Compound	Symmetry	Case	Theory	E_surf [J/m2]
CoBaOSe	P6_3mc	(11-20) face	ML-r²SCAN+rVV10	0.75
Al2PtNiSi2	P-4m2	(112) face	ML-r2SCAN	1.53
AgGeTeS	Cm	(001) face	ML-r2SCAN	0.25
Bi3SrCu6F8	P4mm	(105) face	ML-r²SCAN+rVV10	0.57
C16H20MnN8O6	P-1	(010) face	ML-r2SCAN	0.12
GaTaO4	I4_1/amd	(101) face	ML-r2SCAN	1.07
Pd8V21Ta3	R32	(10-14) face	ML-r2SCAN	2.62
Pb5HgSc2Se9	R-3m	(01-15) face	ML-r2SCAN	0.28